a-Zn67Pd11H22 (density 2.346 g/cm³) was studied in ML-r²SCAN+rVV10 (remark: a learned potential made the glass), where its mean bond length ⟨d⟩ equals 2.256 Å.
amorphous 32.5B2O3·60.9SiO2·6.6MgO was studied in ML-r²SCAN+rVV10 (remark: a learned potential made the glass), where its mean bond length ⟨d⟩ equals 1.532 Å.
amorphous 30.8In2O3·19.5Ta2O5·36.1HfO2·13.5SiO2 was studied in ML-r²SCAN+rVV10 (remark: a learned potential made the glass), where its mean bond length ⟨d⟩ equals 2.066 Å.
Ta59Bi34La7 metallic glass was studied in ML-DFT-r2SCAN (remark: a learned potential made the glass), where its mean bond length ⟨d⟩ equals 3.025 Å.
Within ML-r²SCAN+rVV10, amorphous C73B11Cu9H7 at 2.891 g/cm³ (remark: a learned potential made the glass) is found to have a mean bond length ⟨d⟩ of 1.605 Å.
a-Al0.86Zr0.14O1.303N0.178 was studied in ML-r²SCAN+rVV10 (remark: a learned potential made the glass), where its mean bond length ⟨d⟩ equals 1.875 Å.
amorphous Sb27As12Te58Se3 was studied in ML-r²SCAN+rVV10 (remark: a learned potential made the glass), where its mean bond length ⟨d⟩ equals 2.828 Å.
Within ML-DFT-r2SCAN, Co35Cr29Fe22Nb14 metallic glass (remark: a learned potential made the glass) is found to have a mean bond length ⟨d⟩ of 2.652 Å.
Within ML-r²SCAN+rVV10, amorphous Ta80Ni11B9 oxynitride with 48% N (remark: a learned potential made the glass) is found to have a mean bond length ⟨d⟩ of 2.014 Å.
Within ML-r²SCAN+rVV10, amorphous Ti66Si34 oxide (remark: a learned potential made the glass) is found to have a mean bond length ⟨d⟩ of 1.821 Å.
a-Si18C27N44H11 (at.%, density 2.571 g/cm³) was studied in ML-r²SCAN+rVV10 (remark: a learned potential made the glass), where its mean bond length ⟨d⟩ equals 1.580 Å.
a-Si13C57N7H23 (at.%, density 1.704 g/cm³) was studied in ML-r²SCAN+rVV10 (remark: a learned potential made the glass), where its mean bond length ⟨d⟩ equals 1.599 Å.
Within ML-DFT-r2SCAN, Ta60Cu17Ir14Pt9 metallic glass (remark: a learned potential made the glass) is found to have a mean bond length ⟨d⟩ of 2.869 Å.
amorphous Hf22Te58S20 was studied in ML-r²SCAN+rVV10 (remark: a learned potential made the glass), where its mean bond length ⟨d⟩ equals 2.649 Å.
amorphous 44.9Ta2O5·23.2WO3·20.3GeO2·11.6SiO2 was studied in ML-r²SCAN+rVV10 (remark: a learned potential made the glass), where its mean bond length ⟨d⟩ equals 1.891 Å.
amorphous 76.5SiO2·16.7Na2O·6.8K2O was studied in ML-r²SCAN+rVV10 (remark: a learned potential made the glass), where its mean bond length ⟨d⟩ equals 2.068 Å.
Within ML-r²SCAN+rVV10, amorphous Zr62Na38 oxide (remark: a learned potential made the glass) is found to have a mean bond length ⟨d⟩ of 2.228 Å.
Within ML-r²SCAN+rVV10, a-B0.65La0.28Ca0.07O0.702N0.509 (remark: a learned potential made the glass) is found to have a mean bond length ⟨d⟩ of 2.045 Å.
amorphous 46Al2O3·32.1ZrO2·14.6HfO2·7.3SiO2 was studied in ML-r²SCAN+rVV10 (remark: a learned potential made the glass), where its mean bond length ⟨d⟩ equals 1.926 Å.
amorphous Zr71Al29 was studied in ML-DFT-r2SCAN (remark: a learned potential made the glass), where its mean bond length ⟨d⟩ equals 3.121 Å.
a-In0.44Zr0.31B0.25O0.934N0.481 was studied in ML-r²SCAN+rVV10 (remark: a learned potential made the glass), where its mean bond length ⟨d⟩ equals 2.089 Å.
Within ML-DFT-r2SCAN, amorphous Ni62Ta34Co4 (remark: a learned potential made the glass) is found to have a mean bond length ⟨d⟩ of 2.640 Å.
a-Zr11Te8Se81 was studied in ML-r²SCAN+rVV10 (remark: a learned potential made the glass), where its mean bond length ⟨d⟩ equals 2.470 Å.
amorphous 77.3GeO2·22.7Sc2O3 was studied in ML-r²SCAN+rVV10 (remark: a learned potential made the glass), where its mean bond length ⟨d⟩ equals 1.933 Å.
Within ML-r²SCAN+rVV10, amorphous Ca64Ta26Ge10 oxide (remark: a learned potential made the glass) is found to have a mean bond length ⟨d⟩ of 2.250 Å.
amorphous Sb20In8Se63S9 was studied in ML-r²SCAN+rVV10 (remark: a learned potential made the glass), where its mean bond length ⟨d⟩ equals 2.586 Å.
amorphous Si92Gd8 oxide was studied in ML-r²SCAN+rVV10 (remark: a learned potential made the glass), where its mean bond length ⟨d⟩ equals 1.690 Å.
a-Si42B37C14N7 (density 2.307 g/cm³) was studied in ML-r²SCAN+rVV10 (remark: a learned potential made the glass), where its mean bond length ⟨d⟩ equals 1.955 Å.
Within ML-r²SCAN+rVV10, a-Pd34B54H12 (density 2.819 g/cm³) (remark: a learned potential made the glass) is found to have a mean bond length ⟨d⟩ of 1.938 Å.
Within ML-r²SCAN+rVV10, amorphous 25.8Al2O3·47.8SnO2·26.4HfO2 (remark: a learned potential made the glass) is found to have a mean bond length ⟨d⟩ of 1.992 Å.
amorphous Zn68Sn12Al11In9 oxide was studied in ML-r²SCAN+rVV10 (remark: a learned potential made the glass), where its mean bond length ⟨d⟩ equals 1.996 Å.
Within ML-r²SCAN+rVV10, a-Ga17Ge66Se17 (remark: a learned potential made the glass) is found to have a mean bond length ⟨d⟩ of 2.475 Å.